Estimates, from a fitted model

# ML-estimated energy gap [eV]; ML-estimated bulk modulus [gigapascals]; ML-estimated modulus of rigidity [GPa]; ML-estimated highest zone-center phonon frequency [cm⁻¹]
Rb0.1Cs1.9Ge2Te5 (Pna21, no. 33) | 0.99 12.2 6.8 265
K2Rb2Cl6 | 3.33 12.9 5.2 248
Ba2CdCu0.05Te0.95O6 | 3.07 127 55 747
Al5H2Mo6O28Rb3 | 3.65 42.4 29.5 1418
RbEuH3 | 2.17 18.6 13.9 964
Nd3InSe6 (Pnnm, no. 58) | 1.33 66 30.2 219
ZrTe0.1Se1.9 | 0.90 36.8 23.4 254
CdCu2GeS0.59Se3.41 | 1.41 66 23.4 343
HoP5 | 0.68 66 40.4 502
SnCl4 | 4.64 8.1 4.60 402
As2Pd0.98Mn0.02O6 | 1.93 150 79 758
SrNaTeO3F | 4.24 42.0 22.5 710
Ag0.05Cu0.45GePb1.75S4 | 1.57 38.4 18.4 432
Al3CuTe5 | 2.09 42.3 21.3 340
K3OH | 3.48 20.1 11.5 764
Nb2AgAsS10 | 1.66 27.2 15.4 530
Te0.99Se0.01 | 0.35 19.3 16.4 149
Rh2MgTiGd2O9 | 1.84 161 72 723
RbTbAg3PSe5 | 1.85 38.6 15.6 396
Rb2HoCu3Te4 | 1.26 30.2 16.5 189
NiBaCa2Sb2O | 0.45 52 28.2 427
Cd0.9Mg0.1Te | 1.71 41.0 13.5 232
Y3AgSnSe7 | 1.69 56 25.9 253
InHo4AsS9 | 2.15 67 31.5 390